Estimates for ideal, clean interfaces

Crystal  Method  Remark  Result
WC-type ZrTe(10-11)/trigonal SiO2(10-10) junction  ML-r2SCAN+rVV10  this method failed a lab check: work of separation  work of separation (WoS) 2.8 J/m^2
B2 PrHg(110)/marcasite-type NiSb2(101) junction  ML-r2SCAN+rVV10  -  work of separation (WoS) 1.9 J/m^2
tetragonal AlGaAs2(001) [zincblende (100)]/orthorhombic SrHfO3(010) junction  ML-r2SCAN+rVV10  -  work of separation (WoS) 1.4 J/m^2
rhombohedral Ni3C(01-12)/orthorhombic V3B4(001) junction  ML-r2SCAN+rVV10  -  work of separation (WoS) 5.1 J/m^2
cubic LaPd3(111)/orthorhombic Nb2C(100) junction  ML-r2SCAN+rVV10  -  work of separation (WoS) 3.3 J/m^2
face-centered cubic Au(111)/rhombohedral PdCoO2(01-15) junction  ML-r2SCAN+rVV10  -  work of separation (WoS) 2.1 J/m^2
tetragonal Hf2Si(001)/hexagonal WC(10-10) junction  ML-r2SCAN+rVV10  -  work of separation (WoS) 5.5 J/m^2
rutile-type IrO2(110)/P-Ti3AlC(100) junction  ML-r2SCAN+rVV10  -  work of separation (WoS) 4.8 J/m^2
Co2Si-type Ni2Ge(001)/pyrite-type PdSb2(110) junction  ML-r2SCAN+rVV10  -  work of separation (WoS) 3.3 J/m^2
orthorhombic NiGe(101)/trigonal HfTe2(0001) junction  ML-r2SCAN+rVV10  -  work of separation (WoS) 0.9 J/m^2
rhombohedral RbLaO2(0001)/trigonal SnSe2(0001) junction  ML-r2SCAN+rVV10  -  work of separation (WoS) 0.4 J/m^2
MgCu2-type ZrW2(100)/hexagonal Tb(10-10) junction  ML-r2SCAN+rVV10  -  work of separation (WoS) 3.6 J/m^2
face-centered cubic Pt(111)/cubic BaMoO3(111) junction  ML-r2SCAN+rVV10  -  work of separation (WoS) 4 J/m^2
cubic Nb3Ge(111)/cubic ThN(111) junction  ML-r2SCAN+rVV10  -  work of separation (WoS) 3 J/m^2
hexagonal InN(11-20)/hexagonal InGaO3(11-20) junction  ML-r2SCAN+rVV10  -  work of separation (WoS) 2.7 J/m^2
orthorhombic V3B4(001)/cubic Fe(110) junction  ML-r2SCAN+rVV10  -  work of separation (WoS) 5.1 J/m^2
monoclinic CoGe(001)/tetragonal Ni2B(211) junction  ML-r2SCAN+rVV10  -  work of separation (WoS) 3.6 J/m^2
F-43m GaN(110) on I41/amd Mg2NF(001)  ML-r2SCAN+rVV10  -  work of separation (WoS) 1.3 J/m^2
Al(111)/Mo-terminated cubic perovskite-type SrMoO3(001) stack  ML-r2SCAN+rVV10  this method has passed no lab check, and failed one on pairs that react  interfacial cleavage energy 1.8 J/m^2
hexagonal Ho(10-10)/hexagonal MoSe2(0001) junction  ML-r2SCAN+rVV10  this method failed a lab check: work of separation  work of separation (WoS) 1.5 J/m^2
rhombohedral CaPtF6(01-12)/polar orthorhombic ZrO2(210) junction  ML-r2SCAN+rVV10  -  work of separation (WoS) 1 J/m^2
cubic GaN(110)/tetragonal InGaSb2(112) [zincblende (110)] junction  ML-r2SCAN+rVV10  -  work of separation (WoS) 1.1 J/m^2
hexagonal Pm(0001)/tetragonal Zr2Ni(101) junction  ML-r2SCAN+rVV10  -  work of separation (WoS) 2.8 J/m^2
β-TeO3(0001)/rhombohedral AlF3(10-11) junction  ML-r2SCAN+rVV10  -  work of separation (WoS) 1.3 J/m^2
body-centered cubic Ta(110)/cubic HfO2(111) junction  ML-r2SCAN+rVV10  this method failed a lab check: work of separation  work of separation (WoS) 1.9 J/m^2
face-centered cubic Au(100)/monoclinic Ba2TiO4(010) junction  ML-r2SCAN+rVV10  this method failed a lab check: work of separation  work of separation (WoS) 0.7 J/m^2
cubic ScB12(110)/cubic ZrB12(110) junction  ML-r2SCAN+rVV10  -  work of separation (WoS) 6 J/m^2
cubic Co2MnGa(110)/tetragonal Ta2B(001) junction  ML-r2SCAN+rVV10  -  work of separation (WoS) 4.7 J/m^2
hexagonal MoP(10-11)/wurtzite-derived Mg2PN3(100) junction  ML-r2SCAN+rVV10  this method failed a lab check: work of separation  work of separation (WoS) 1.2 J/m^2
Pm-3m SmRh(110) on P4/mbm Nb3Si2(100)  ML-r2SCAN+rVV10  -  work of separation (WoS) 3.2 J/m^2
C2/c Pd5B2(100) on Pcca BiGaO3(010)  ML-r2SCAN+rVV10  this method failed a lab check: work of separation  work of separation (WoS) 1.3 J/m^2
Im-3m Fe(110) on Cmcm KCuO2(010)  ML-r2SCAN+rVV10  this method failed a lab check: work of separation  work of separation (WoS) 0.4 J/m^2